Estimates from a network trained on simulations for real and hypothetical materials

With an ML model of the study of a defect (r²SCAN, against HSE06's band edges), we obtain for a H substitutional on O (H$_{O}$) in orthorhombic HgZn$_{8}$K$_{2}$Se$_{8}$O (No. 36) (remark: further charges may be stable) a defect formation energy E$_{f}$ (E$_{F}$ at midgap, most favorable chemical potentials) of 1.0 eV.
Calculations on paired Ga-on-Pt and Pt-on-Ga antisites in hexagonal GaPtHf (No. 190) (charge: 0) with ML-DFT-r2SCAN yield a ΔE for site exchange of a nearby atom pair of 1.4 eV.